Neural-network predictions for possibly hypothetical materials (not first-principles results)

Within ML-DFT (r2SCAN), a-Fe$_{74}$P$_{13}$Ti$_{13}$ (remark: a learned potential made the glass) is found to have a per-atom formation energy of -0.12 eV atom⁻¹.
Within ML-DFT (r2SCAN), DyY$_{8}$LuSn$_{2}$ (I4/mmm) is found to have an electrical resistivity at 300 K of 102 μΩ cm.
PtV2Te6 (C2/m) was studied in ML-hybrid DFT (HSE06), where its estimated band gap equals 0.00 eV.
Within ML-r2SCAN+rVV10 with HSE06 band edges, the cubic SrF$_{2}$(111)/kesterite Cu$_{2}$ZnSnS$_{4}$(001) interface, lattice match 2 is found to have a hole barrier from SrF$_{2}$ into Cu$_{2}$ZnSnS$_{4}$ of -4.83 eV.
Within ML-r2SCAN+rVV10, InGeSiP (R3m) (temperature: 300) is found to have an isotope-pure κ$_{ph}$ at T = 300 K, averaged over directions (BTE, r2SCAN) of 45 W m⁻¹ K⁻¹.
an YTe contact to AlGaN$_{2}$(000-1) was studied in ML-DFT (r2SCAN), where its interfacial energy equals 0.50 J/m2.
La$_{10}$Al$_{2}$In$_{3}$Te$_{5}$ (C2) was studied in ML-r2SCAN+rVV10, where its plasma frequency ω$_{p}$ equals 1.61 eV.
RbBe$_{2}$CrF$_{8}$(10-14) (R-3) was studied in ML-r2SCAN+U, where its surface formation energy equals 0.49 J/m2.